README: all listed values are machine-learned estimates of what the stated method would give and should not be cited as calculations or measurements. Some random noise has been added.

[ML-estimated HSE06 hybrid DFT] The association energy (neutral pair from neutral constituents, > 0 is attractive) for S_O–Na_i in bixbyite In2O3 (Ia-3) is -0.3 eV.
Question: For the Ir₂Si/Ge(111) interface with In on the Ge sublattice (remark: an idealized interface), what is the interface segregation energy (referenced to the dopant inside the semiconductor, negative if the best interface site attracts it) in ML-estimated r2SCAN meta-GGA? Answer: about -1.1 eV.
In the case of Al on Si's site next to Cr on Si's site in zinc-blende SiGe (F-43m, an ordered alloy), the binding energy Eb for neutral defects (energy cost of separating the pair) from ML-estimated HSE06 hybrid DFT is 0.4 eV.
Using ML-estimated r2SCAN meta-GGA, we find that the interfacial dopant segregation energy for the Zn_i defect located at the Si(110)/CuAl (relaxed from COD 9017528) boundary (remark: an idealized interface) is -2.5 eV.
For the Mo(110)/NbC(001) stack with an amount of B equivalent to 1/4 ML between the layers (remark: not checked against measurements), the work of separation expected from ML-estimated r2SCAN meta-GGA is about 2.87 J/m2.
Applied to TiAl(101) on Ta₂C(01-12) with O at an areal density of 10.6 nm^-2 where the two meet (remark: this method has passed no lab check, and failed one on pairs that react), ML-estimated r²SCAN+rVV10 gives the work of separation as 2.6 J/m2.
If you need the binding energy (positive if they attract) (between neutral defects) for a complex of silver substituting for titanium and an aluminum interstitial (Ag$_{\mathrm{Ti}}$–Al$_{\mathrm{i}}$) in antiferrodistortive TiSrO$_3$, ML-estimated HSE06 hybrid DFT gives 6.84 eV.
If you need the work of separation for an interface holding a sheet density of 6.9e14 B atoms per cm² between Zn(0001) and SrMoO₄(001) (remark: not checked against measurements), ML-estimated r2SCAN meta-GGA gives about 0.8 J/m2.
ML-estimated r2SCAN meta-GGA relaxed work of adhesion for the CuAu(101)/tetragonal zirconia-type HfO₂(101) interface after the addition of 2/3 ML of Cl (remark: not checked against measurements): 0.09 J/m2.
If ML-estimated HSE06 hybrid DFT is used for the (Y_Al–Si_O) defect complex in alpha-Al2O3 (R-3c), the resulting E_bind (energy cost of separating the pair) for neutral pair from neutral constituents is 0.1 eV.
The ML-estimated HSE06 hybrid DFT number for the E_bind (neutral defects, positive means attraction) of Sb on Si's site next to Zn on Si's site in zinc-blende SiGe (F-43m, an ordered alloy) is 1.52 eV.
We consider Ni on Ge's site next to interstitial Ti in diamond-cubic Ge (Fd-3m), for which the ML-estimated HSE06 hybrid DFT binding energy of the complex (neutral pair from neutral constituents, energy released on pairing) is 2.1 eV.
At the ML-estimated HSE06 hybrid DFT level, the binding energy Eb for neutral pair from neutral constituents (> 0 is attractive) for the Ga_Ge–Fe_Ge complex in zinc-blende Si0.5Ge0.5 (chemically ordered alloy) is 0.10 eV.
In the ML-estimated r²SCAN+rVV10 description of the Nb(110)/LiTaO₃(10-10) junction incorporating 9.9 S atoms per square nanometre (remark: this method failed a lab check: a work of adhesion's change between two substrates), the work of separation (relaxed separated slabs minus the joined interface, per unit area, with the impurity on its preferred side) is 0.38 J/m2.
In ML-estimated r2SCAN meta-GGA, the impurity-modified work of separation associated with Al(001) deposited over 0.55 ML of Ti on Al-terminated AlB₂(0001) (remark: not checked against measurements) is about 2.8 J/m2.
Going by ML-estimated r2SCAN meta-GGA, the interfacial dopant segregation energy for C substituting for Si at the buried interface of a-Ta₀.₇Ga₀.₃O₂.₂-covered Si(100) (remark: an idealized interface; a learned potential made the glass) should be -1.3 eV.
For As on the Si sublattice placed at the TiN-on-Si(110) interface (remark: an idealized interface), ML-estimated r2SCAN meta-GGA gives the segregation energy (minimum dopant energy over interface sites minus its energy within the semiconductor) as -1.47 eV.
The ML-estimated r2SCAN meta-GGA functional places the work of separation for Cr(110) on NbB(111) with O at 0.60 monolayer coverage between them (remark: not checked against measurements) at about 1.99 J/m2.
